Surrogate-model predictions

Formula	Functional	Remark	Ideal work of separation (W_sep) [J/m²]
Mo2N (101) deposited on Ca2Sn (100)	estimated r2SCAN+rVV10	this method failed a lab check: work of separation	2.18
ThSe (100) deposited on BAs (110)	estimated r2SCAN+rVV10	this method failed a lab check: work of separation	1.57
Fm-3m Al(110) on P-3m1 CaMg2As2(10-11)	estimated r2SCAN+rVV10	this method failed a lab check: work of separation	0.88
Ca2Ta2O7 (100) deposited on TiO2 (112) [I41/amd]	estimated r2SCAN+rVV10	-	1.37